# Predictions of a model fitted to DFT for real and hypothetical materials

Co3RhBi4 (10-13) surface [P-3m1, #164] / ML-r2SCAN+rVV10 / surface energy 0.91 J/m2
NaBiO3 (0001) surface [R-3c, #167] / ML-DFT (r2SCAN) / surface energy 0.62 J/m2
Cs6Ta5ReOBr2F32 (01-1) surface [P1, #1] / ML-r2SCAN+rVV10 / surface energy 0.16 J/m2
Rb2SeS3 [P21/c], (023) surface / ML-DFT (r2SCAN) / surface energy 0.16 J/m2
CdGeAsP [Cc], (021) surface / ML-DFT (r2SCAN) / surface energy 0.68 J/m2
Mn2Al (201) surface [I4/mcm, #140] / ML-DFT (r2SCAN) / surface energy 1.65 J/m2
PtSnSb (111) surface [P213, #198] / ML-DFT-PBEsol / surface energy 0.85 J/m2
ScHf [Cmcm], (110) surface / ML-DFT (r2SCAN) / surface energy 1.61 J/m2
NbIn [Cmmm], (111) surface / ML-DFT (r2SCAN) / surface energy 1.34 J/m2
PbMgS2 (0001) surface [P3m1, #156] / ML-r2SCAN+rVV10 / surface energy 0.45 J/m2
Na4Li3Tl2Al3F18 (11-20) surface [P-3m1, #164] / ML-DFT (r2SCAN) / surface energy 0.50 J/m2
TiMoNi6 (101) surface [Pmm2, #25] / ML-DFT (r2SCAN) / surface energy 2.66 J/m2
ZnSe (001) surface [F-43m, #216] / ML-r2SCAN+rVV10 / surface energy 0.73 J/m2
Na11SnBiNb3O16 (010) surface [Cm, #8] / ML-DFT (r2SCAN) / surface energy 0.60 J/m2
La4Mg3Ag (001) surface [P4/mmm, #123] / ML-DFT (r2SCAN) / surface energy 0.84 J/m2
Ag2ZnMnTe4 (102) surface [I-42m, #121] / ML-DFT (r2SCAN) / surface energy 0.28 J/m2
CsHg3Bi (100) surface [I4mm, #107] / ML-r2SCAN+rVV10 / surface energy 0.38 J/m2
Pr8Cr7RhO24 (021) surface [P-1, #2] / ML-r2SCAN+U / surface energy 1.63 J/m2
Ta4GaC3 (10-12) surface [P63/mmc, #194] / ML-DFT (r2SCAN) / surface energy 2.40 J/m2
AgHg2GaSe4 [I-4], (100) surface / ML-r2SCAN+rVV10 / surface energy 0.44 J/m2
WGeSn (001) surface [C2/m, #12] / ML-DFT (r2SCAN) / surface energy 0.79 J/m2
alumotantite (AlTaO4), (110) face / ML-DFT (r2SCAN) / surface energy 1.39 J/m2
Sc2TiWOs4 (01-15) surface [R-3m, #166] / ML-DFT (r2SCAN) / surface energy 2.98 J/m2
HgTe [Pnma], (120) surface / ML-r2SCAN+D4 / surface energy 0.21 J/m2
Ag2PdAu (001) surface [C2/m, #12] / ML-r2SCAN+rVV10 / surface energy 1.41 J/m2
CuCd2PdS4 (11-1) surface [Cm, #8] / ML-DFT (r2SCAN) / surface energy 0.46 J/m2
NaCa6O6Cl (12-1) surface [P1, #1] / ML-DFT-PBEsol / surface energy 0.60 J/m2
Tb6Sc6TaNiTe4 (10-10) surface [P-62m, #189] / ML-DFT (r2SCAN) / surface energy 0.85 J/m2
CoRhAs6 (100) surface [C2/m, #12] / ML-DFT (r2SCAN) / surface energy 1.06 J/m2
Tm2ThGaSnSbP2 (110) surface [F-43m, #216] / ML-DFT (r2SCAN) / surface energy 0.91 J/m2
Ga4As2O9 (100) surface [Pbam, #55] / ML-DFT (r2SCAN) / surface energy 0.67 J/m2
Mg6In4PtAu2 [Cmcm], (001) surface / ML-DFT (r2SCAN) / surface energy 0.82 J/m2